Properties predicted by machine learning for real and hypothetical materials (not simulated directly)

According to ML-r2SCAN with HSE06 band edges, a P-for-C substitution (PC) in silicon carbide [P3m1] (remark: further charges may be stable) has an ε(1-/0) − Ev of 3.05 eV.

According to ML-r2SCAN+rVV10 with HSE06 band edges, the tetragonal InGaSb₂(100) [zincblende (110)]/rhombohedral B(11-20) heterointerface has a barrier height for holes going from InGaSb₂ to B of -0.20 eV.